{"compound": "Rh(111) on Mo2C(111) (ζ-Fe2N structure)", "method": "ML-r²SCAN+rVV10", "remark": "this method failed a lab check", "work of separation [J/m²]": 4.26}
{"compound": "AlN(000-1) covered by Ir", "method": "ML-r²SCAN with HSE06 band edges", "remark": "this method failed a lab check", "electron barrier [eV]": 3.06}
{"compound": "tetragonal Sn (tin)", "space_group": "I4_1/amd", "system": "dilute Te impurity", "method": "ML-r2SCAN", "heat of solution from its element [eV]": -0.13}
{"compound": "HfNi on amorphous HfO2 with 7 O/nm² between them", "method": "ML-r2SCAN", "remark": "a learned potential made the glass", "unrelaxed work of separation [J/m²]": 3.94}
{"compound": "NbS2 contact to MoSSe monolayer (S side down)", "method": "ML-r²SCAN+rVV10", "unrelaxed work of separation [J/m²]": 0.34}
{"compound": "orthorhombic BiTe3", "space_group": "Cmcm", "method": "ML-r2SCAN", "phonon-limited resistivity at 300 K [μΩ cm]": 35.3}
{"compound": "orthorhombic Ge2Se5", "space_group": "C222_1", "method": "ML-r²SCAN and r²SCAN+rVV10", "static dielectric constant": 8.3}
{"compound": "interface of In0.5625Ga0.4375As with Al0.9375Ga0.0625Sb, pseudomorphic on InAs(001)", "method": "ML-HSE06 + SOC", "remark": "this method failed a lab check", "electron barrier from the first layer into the second [eV]": 1.28}